Machine-learning estimates, not calculations

Calculations on P-4m2 Si3Ge(112) [diamond structure (110)] on Cmce P(010) with ML-estimated r2SCAN+rVV10 yield an ideal work of separation (W_sep) of 0.64 J m-2.
Calculations on I-42m Zr3GeO8(001) on I41/a CaZnF4(001) with ML-estimated r2SCAN+rVV10 yield an ideal work of separation (W_sep) of 2.31 J m-2.
With ML-estimated r2SCAN+rVV10, we obtain for Pnma PtSi(101) on Pm-3m LiTl(100) an ideal work of separation (W_sep) of 2.26 J m-2.
Calculations on Ga2O3(01-12) [R-3c] covered by Hf5Si3(10-10) [P63/mcm] with ML-estimated r2SCAN+rVV10 (remark: this method failed a lab check: work of separation) yield an ideal work of separation (W_sep) of 3.23 J m-2.
With ML-estimated r2SCAN+rVV10, we obtain for a Fe(110) coating on scheelite-type CaMoO4(112) (remark: this method failed a lab check: a work of adhesion's change between two substrates) a separation work of 1.06 J m-2.
Calculations on Ti(0001) [P63/mmc] covered by Ta5Si3(211) [I4/mcm] with ML-estimated r2SCAN+rVV10 yield an ideal work of separation (W_sep) of 4.53 J m-2.
Calculations on Hf5Si3(10-10) [P63/mcm] covered by Ti3SiC2(0001) [P63/mmc] with ML-estimated r2SCAN+rVV10 yield an ideal work of separation (W_sep) of 4.04 J m-2.
Calculations on InN(0001)B [P63mc] covered by GeSb2Te4(0001) [R-3m] with ML-estimated r2SCAN+rVV10 yield an ideal work of separation (W_sep) of 0.56 J m-2.
Calculations on SrMg2N2(0001) [P-3m1] covered by RbTbSe2(0001) [R-3m] with ML-estimated r2SCAN+rVV10 yield an ideal work of separation (W_sep) of 0.25 J m-2.
With ML-estimated r2SCAN+rVV10, we obtain for F-43m GaAs(110) on P-3m1 SrMg2Sb2(0001) an ideal work of separation (W_sep) of 0.69 J m-2.
With ML-estimated r2SCAN+rVV10, we obtain for Pm-3m TiIr3(111) on P6322 Ni3N(0001) an ideal work of separation (W_sep) of 5.35 J m-2.
Calculations on CoSn(20-21) [P6/mmm] covered by Hf(10-10) [P63/mmc] with ML-estimated r2SCAN+rVV10 yield an ideal work of separation (W_sep) of 3.64 J m-2.
Calculations on TiB2(10-12) [P6/mmm] covered by TiSi2(010) [Cmcm] with ML-estimated r2SCAN+rVV10 yield an ideal work of separation (W_sep) of 3.57 J m-2.
With ML-estimated r2SCAN+rVV10, we obtain for Rb2Se(111) [Fm-3m] covered by La4Ti3O12(0001) [R-3] an ideal work of separation (W_sep) of 1.02 J m-2.
With ML-estimated r2SCAN+rVV10, we obtain for Cs2GeF6(110) [Fm-3m] covered by CoSi2(110) [Fm-3m] (remark: this method failed a lab check: work of separation) an ideal work of separation (W_sep) of 0.49 J m-2.
With ML-estimated r2SCAN+rVV10, we obtain for Cmcm ScGe(010) on Pm-3n Nb3Sn(110) an ideal work of separation (W_sep) of 2.91 J m-2.